ML estimates for materials that may not exist (not first-principles results).

Within ML-DFT (r2SCAN), the (100) Tm₄ScTe₅ surface (space group No. 53) is found to have a surface energy per unit area of 0.5 J/m2.
Within ML-DFT (r2SCAN), the (101̄0) MnTiSe₄ surface (space group No. 164) is found to have a surface energy per unit area of 0.3 J/m2.
Within ML-DFT (r2SCAN), the (201) Y₃GaC₃ surface (space group No. 62) is found to have a surface energy per unit area of 1.3 J/m2.
Within ML-DFT (r2SCAN), the (011) surface of In2OF4 (space group P-1) is found to have a surface energy per unit area of 0.6 J/m2.
Within ML-r2SCAN+rVV10, the (0001) Sr₄Au₂Br surface (space group No. 166) is found to have a surface energy per unit area of 0.3 J/m2.
Within ML-DFT (r2SCAN), the (001) BaY₂CrN₄ surface (space group No. 63) is found to have a surface energy per unit area of 1.0 J/m2.
the (100) Sr₂CePuO₆ surface (space group No. 14) was studied in ML-r2SCAN+U, where its surface energy per unit area equals 1.0 J/m2.
the (110) Na₆O(AsO₄)Cl surface (space group No. 216) was studied in ML-r2SCAN+rVV10, where its surface energy per unit area equals 0.6 J/m2.
Within ML-DFT (r2SCAN), the (100) Rh₃Al surface (space group No. 12) is found to have a surface energy per unit area of 2.3 J/m2.
The (100) surface of Li4CuAuSb2 (space group P-4m2) was studied in ML-DFT (r2SCAN), where its surface energy per unit area equals 0.5 J/m2.
Within ML-DFT-PBEsol, the (213̄0) Zr₅SnSb₃ surface (space group No. 193) is found to have a surface energy per unit area of 1.4 J/m2.
the (213̄1) CrFeB surface (space group No. 189) was studied in ML-DFT (r2SCAN), where its surface energy per unit area equals 3.1 J/m2.